Machine-learning estimates, not calculations

surrogate HSE06 gives W substituting for Hf adjacent to the K_i defect in monoclinic HfO2 (space group P21/c) a binding energy for all-neutral constituents of 1.23 eV.
ML-predicted HSE06 gives substitutional Sb on the Si site immediately neighbouring one P atom in place of a host C atom in 4H-SiC a complex binding energy for total charge 0 of 0.18 eV.
ML-predicted HSE06 gives a complex of a Fe atom at an interstitial site and a Fe interstitial in silicon an energy lowering upon pairing, Fe_i(0) + Fe_i(+1) → Fe_i–Fe_i(+1) of 0.34 eV.
ML-estimated HSE06 gives Lu at an Al site paired with Mg in place of one Al atom in theta-Al2O3 a neutral binding energy of 0.36 eV.
surrogate HSE06 gives an extra N atom between lattice sites adjacent to one Be atom in place of a host Ga atom in α-GaN an association energy for Be_Ga(-1) + N_i(+1) → Be_Ga–N_i(0) of 1.59 eV.
estimated HSE06 predicts that a single Te atom replacing O in the first coordination shell of a vacancy on the O sublattice in HfSiO4 (space group I41/amd) has a binding energy evaluated at the conduction band's bottom of 0.54 eV.
estimated HSE06 predicts that the O interstitial in the first coordination shell of the Ga interstitial in monoclinic Ga2O3 has an energy released by the reaction Ga_i(+3) + O_i(-2) → Ga_i–O_i(+1) of 3.6 eV.
surrogate HSE06 gives a P_O substitution paired with a Li atom at an interstitial site in anatase TiO2 a charge-conserving binding energy for P_O(+7) + Li_i(+1) → P_O–Li_i(+8) of -0.37 eV.